ML-r²SCAN+rVV10 with HSE06 band edges predicts that the Li<sub>2</sub>S(111)/SnO<sub>2</sub>(100) heterojunction has a valence offset (film less substrate) of 2.68 eV. ML-r²SCAN with HSE06's shift predicts that amorphous silicon calcium yttrium oxide (Si<sub>0.52</sub>Ca<sub>0.32</sub>Y<sub>0.16</sub>O<sub>1.6</sub>) (remark: a learned potential made the glass; this method failed a lab check) has a predicted Tauc gap of 6.39 eV. ML-HSE06+SOC gives InP/In<sub>0.125</sub>Ga<sub>0.875</sub>As<sub>0.125</sub>Sb<sub>0.875</sub>, pseudomorphic on GaSb(001) (remark: this method failed a lab check) a hole barrier from the first layer into the second of -0.78 eV. ML-HSE06+SOC gives In<sub>x</sub>Ga<sub>1−x</sub>As (x = 0.3125)/In<sub>x</sub>Al<sub>1−x</sub>As (x = 0.6875), pseudomorphic on AlAs<sub>0.5</sub>Sb<sub>0.5</sub>(001) (remark: this method failed a lab check) an electron barrier from the first layer into the second of 0.25 eV. ML-DFT-r2SCAN predicts that MgB2Pd4C2 (Cm) has a plasma frequency of 3.79 eV. ML-DFT-r2SCAN predicts that La(ZrN2)Br (P21/m) has an energy of formation of -1.93 eV per atom. ML-DFT-r2SCAN predicts that Tb2Sn6Ge2Bi15 (Pban) (remark: without LO-TO splitting) has a top optical phonon of 179 cm⁻¹. ML-DFT-r2SCAN predicts that the Ca–Te exchange defect in CaCTeO<sub>5</sub> (Pbca, no. 61) (charge: 0) has an energy to exchange two nearby atoms of 1.98 eV. ML-r²SCAN+rVV10 with HSE06 band edges predicts that Er(10-11) on top of ZnSnF<sub>6</sub>(01-12) (remark: this method failed a lab check; 4f levels left out) has an electron barrier of 0.15 eV. ML-r²SCAN+rVV10 gives monolayer ZrSe3 on Pb(111) a unrelaxed work of separation of 0.75 J/m². ML-r²SCAN with HSE06's shift predicts that a-SiAlON (27.3 at.% Si, 9.6 at.% Al, 51.1 at.% O and 12 at.% N) (remark: a learned potential made the glass; this method failed a lab check) has a predicted Tauc gap of 5.91 eV. ML-r²SCAN+rVV10 predicts that a (110)-oriented surface of Ti<sub>2</sub>SiO<sub>6</sub> (I-4, no. 82) has a surface energy of 0.88 J/m². ML-DFT-r2SCAN predicts that crystalline NiC on amorphous ZrO2 with 2 O/nm² between them (remark: a learned potential made the glass) has a unrelaxed work of separation of 2.84 J/m². ML-DFT-r2SCAN gives Ag2Pt2Ti2O9 (P-3c1) (remark: without LO-TO splitting) a top optical phonon of 694 cm⁻¹. ML-DFT-r2SCAN predicts that LiAlO<sub>2</sub> (lithium aluminium oxide) (P-4m2, no. 115) has a mean electron mass of 0.48 electron masses. ML-r²SCAN+rVV10 gives Cs<sub>2</sub>Li<sub>3</sub>Sc<sub>3</sub>Te<sub>5</sub>Se<sub>2</sub> (R-3, no. 148) a shear modulus of 21.5 GPa. ML-RPBE gives a (40-1)-oriented surface of W<sub>3</sub>TcAs<sub>8</sub> (tungsten technetium arsenide) (C2/m, no. 12) an adsorption energy of OH by RPBE of 0.10 eV. ML-DFT-r2SCAN gives the point defect V<sub>Co</sub><sup>×</sup> in Co-Zn compound Co<sub>6</sub>Zn<sub>19</sub> (C2/m, no. 12) (Co-rich) a defect formation energy of 0.39 eV. ML-DD-RSH-CAM predicts that the point defect V<sub>Te</sub> in chalcopyrite lithium aluminum ditelluride (remark: further charges may be stable) has a transition level above valence band (0/-1) of 2.76 eV. ML-DFT-r2SCAN gives the Y-Ir-Cu compound Y<sub>2</sub>Ir<sub>2</sub>Cu (C2/c, no. 15) a plasma frequency of 2.75 eV. ML-DFT-r2SCAN predicts that a (111)-oriented surface of Ni-Pd-Pt compound NiPd<sub>12</sub>Pt<sub>3</sub> (P4/mmm, no. 123) has a work function of 5.04 eV. ML-DFT-r2SCAN predicts that KAu<sub>3</sub>Ge<sub>2</sub> (potassium gold germanide) (Cmcm, no. 63) (remark: without LO-TO splitting) has a top optical phonon of 234 cm⁻¹. ML-DFT-PBEsol gives the (0001) surface of KZr2S2N (P63mc) a surface energy of 0.52 J/m². ML-DFT-r2SCAN predicts that a (100)-oriented surface of Ba<sub>4</sub>NS (C2/m, no. 12) has a work function of 2.65 eV.